Compound; Space group; System; Theory; Electron effective mass [m_0]
C16H18NO3P; P-1; -; ML-r2SCAN+rVV10; 8
Ba2NiN2; I4/mmm; -; ML-r2SCAN; 1.5
AgLiPaTe3; P21/m; -; ML-r2SCAN; 11
InV3O9; P2_1/m; -; ML-r2SCAN+U; 4
Zn3In2Te6; R3; -; ML-r2SCAN; 0.16
TlSb3Se5; P2_1/c; -; ML-r2SCAN+rVV10; 0.5
KSr2Cl5; Cmcm; -; ML-r2SCAN+rVV10; 0.5
K3Na(TeS4)2; P-3m1; -; ML-r2SCAN; 0.7
Sr2AtBrF2; P4mm; -; ML-r2SCAN+rVV10; 0.4
CaB2H8; C2; -; ML-r2SCAN; 0.9
K6I5Br; C2/m; -; ML-r2SCAN+rVV10; 0.4
(H6IO6)(HSO4); P-1; -; ML-r2SCAN+rVV10; 1.2
Mg11V6O26; P-1; -; ML-r2SCAN+U; 35
LiBe2AlS4; I-42m; -; ML-r2SCAN; 0.4
SrH2; Pnma; -; ML-r2SCAN+rVV10; 0.7
CuMg30GaV16O72; P3; -; ML-r2SCAN; 28
KScSe2; C2/c; carriers: electrons; ML-HSE06 with spin-orbit coupling where it matters, over all directions; 0.9
Ba2ErNpO6; Fm-3m; -; ML-r2SCAN; 18
Ag3SbP2F18; F-43m; -; ML-r2SCAN; 0.7
BaLuIO6; P3m1; -; ML-r2SCAN; 0.7
CsFr(BH4)2; R-3m; -; ML-r2SCAN; 0.6
K2LiInCl6; Fm-3m; -; ML-r2SCAN+rVV10; 0.5
Cs2ZnGeTe2Pb; Cmcm; -; ML-r2SCAN; 0.4
TiOF; Pmmn; -; ML-r2SCAN+U+rVV10; 1.9
AuInO3; Pcca; -; ML-r2SCAN; 0.7
LiTbO2; R-3m; -; ML-r2SCAN; 0.7
LiSbTe2; R-3m; -; ML-r2SCAN; 0.20
BaAl2Se2S2; C2; -; ML-r2SCAN; 0.6
NiRe2O8; P-3m1; -; ML-r2SCAN+U+rVV10; 6
C14H10CoN6O4; Cc; -; ML-r2SCAN+rVV10; 11
Bi3InO6; R3m; -; ML-r2SCAN+rVV10; 0.7
PdNbO4; Pnna; -; ML-r2SCAN; 2.5